Neural-network predictions for materials that may not exist:

Sc8PdAg2 in C2/m by ML-r2SCAN meta-GGA -> SOC-corrected cohesive energy 4.10 eV/atom
Ba2InPTe5 in Cmc21 by ML-r2SCAN+rVV10 shifted to the HSE06 gap -> optical absorption coefficient for vertical transitions at a wavelength of 589 nm 17.6 per μm
La3Al4Ge2Pd6 in P4/nmm, #129 by ML-r2SCAN meta-GGA -> ε_2 at 633 nm 11.8
K8NaTh7Ag7Se22 in Cmcm, #63 by ML-r2SCAN + spin-orbit coupling -> conduction band spin splitting parameter α_c 0.0000 eV Å
K2Cu3US5 in Cmcm, at 300 K by ML-r2SCAN meta-GGA -> frequency at which the normalised accumulated lattice thermal conductivity reaches 50% 40.2 cm⁻¹
CrNi2Hf2 in P2/m, #10 by ML-r2SCAN meta-GGA -> magnitude of the spin polarisation P at the Fermi energy 0.3 %
orthorhombic Y4C5(010)/trigonal AlPO4(10-10), fit 2 by ML-r2SCAN+rVV10 with HSE06 band edges (remark: this method failed a lab check) -> p-type Schottky barrier 6.43 eV
LaCo2InO4 in P-3m1, #164 by ML-r2SCAN meta-GGA -> electron effective mass along c 0.78 m0
Sc6Rh2In in R-3m, #166 by ML-r2SCAN meta-GGA -> opaque-surface solar absorptance α_sol 45.5 %
LaZnC5O10 in P2_1/c, #14 by ML-r2SCAN meta-GGA -> CB1–CB2 separation 0.00 eV
YSbO2S in P3m1, #156 by ML-r2SCAN + spin-orbit coupling -> spin splitting of the conduction band 18.8 meV
Tl2MnCrF6 in I4/mmm, #139 by ML-r2SCAN+U shifted to the HSE06 gap -> refractive index for 589 nm light polarised normal to the c axis 1.81
Pd2Ca2Sn3 in Cmcm, #63 by ML-r2SCAN+rVV10 -> elastic modulus 90 GPa
Rb3ZnSi4 in Pmmn, #59 by ML-r2SCAN meta-GGA -> r2SCAN gap without SOC 0.75 eV
NaInO2 (sodium indate) in R-3m, #166 by ML-r2SCAN meta-GGA -> n-type DOS effective mass 0.31 m0
Li3BaMnN3 in R-3, #148 by ML-r2SCAN meta-GGA -> Debye temperature 488 K
ordered Cs0.5Rb1.5Ba2FeNb3O12 in R3m, #160 by ML-r2SCAN+U -> energy change from FM to the most stable non-FM ordering -39 meV per magnetic atom
IrAl5 in Cmmm by ML-r2SCAN meta-GGA -> Fermi-surface rms average of v_F 8.1 ×10⁵ m/s
Ba2Zn6Pd3 in P-62m, #189 by ML-r2SCAN meta-GGA -> spectral width of the hyperbolic regime 0.000 eV
Hf2Pd3RhIn2 in P3m1, #156 by ML-r2SCAN meta-GGA -> CIELAB lightness 68.8
YPt2Cu in P4/mmm, #123 by ML-r2SCAN meta-GGA -> electronic density of states N(E_F) with SO coupling 0.175 per eV per atom
Li4WO5 in P-1, #2, Nb dopant on a W site (Nb_W), in the growth environment that most promotes this defect by ML-r2SCAN with HSE06 band edges (remark: further charges may be stable) -> formation energy in the 0 charge state with the Fermi level at the valence band maximum 1.69 eV
TlAuMo2O8 in Pbcn, #60 by ML-r2SCAN meta-GGA -> ΔH_f (incl. SOC) -1.56 eV/atom
Sc5Cu9Si7 in P-6, #174 by ML-r2SCAN meta-GGA -> interband part of Im ε(ω) at a photon energy of 1.5 eV 26.3